Within ML-r²SCAN+rVV10, C2H10Br2F4OS2 (P2/c, #13) is found to have a distance to the next conduction band of 0.01 eV.

Within ML-r²SCAN+rVV10, ZnC4N3H5Cl2 (P2_1/m, #11) is found to have a distance to the next conduction band of 0.03 eV.